Within ML-r2SCAN+rVV10, a stack of two AlI3 monolayers (remark: this method failed a lab check) is found to have a work of separation of 0.17 J/m².